{"compound": "monoclinic SrScSi2W2SO15", "space_group": "No. 4", "method": "ML-r²SCAN", "electronic permittivity": 3.55}
{"compound": "trigonal Al2CaGe2O8", "space_group": "No. 147", "method": "ML-HSE", "electronic permittivity": 2.61}
{"compound": "monoclinic Nb2HfZnO8", "space_group": "No. 3", "method": "ML-r²SCAN", "electronic permittivity": 5.05}
{"compound": "trigonal C3H10NI", "space_group": "No. 156", "method": "ML-r²SCAN", "electronic permittivity by r2SCAN": 2.69}
{"compound": "BaZrNi2Sb2", "space_group": "I-42d", "method": "ML-r²SCAN", "electronic permittivity": 17.5}
{"compound": "triclinic NiP2O6", "space_group": "No. 2", "method": "ML-HSE06, on the structure from r2SCAN+U", "electronic permittivity": 2.72}
{"compound": "monoclinic AlScPr2O6", "space_group": "No. 14", "method": "ML-r²SCAN", "electronic permittivity by r2SCAN": 4.43}
{"compound": "hexagonal SrF2", "space_group": "No. 194", "method": "ML-HSE", "electronic permittivity": 2.24}
{"compound": "triclinic FePdF6", "space_group": "No. 2", "method": "ML-HSE", "electronic permittivity": 3.29}
{"compound": "monoclinic Sn2Al2ScLiNa6O12", "space_group": "No. 12", "method": "ML-r²SCAN", "electronic permittivity by r2SCAN": 3.15}
{"compound": "Na3P2OsPdPb2O13", "space_group": "P-1", "method": "ML-r²SCAN", "electronic permittivity": 4.04}
{"compound": "tetragonal Ag8Sr3BaSe8", "space_group": "No. 119", "method": "ML-HSE", "electronic permittivity": 6.74}
{"compound": "monoclinic NaNiPO4·H2O", "space_group": "No. 7", "method": "ML-r2SCAN+U and HSE06", "electronic permittivity": 2.68}
{"compound": "monoclinic ZrHfN2IBr", "space_group": "No. 3", "method": "ML-r2SCANh", "electronic permittivity": 5.12}
{"compound": "triclinic Tl8Lu7NdO16", "space_group": "No. 2", "method": "ML-HSE", "electronic permittivity": 5.37}
{"compound": "orthorhombic InLi3Cs2O4", "space_group": "No. 72", "method": "ML-r²SCAN", "electronic permittivity by r2SCAN": 3.32}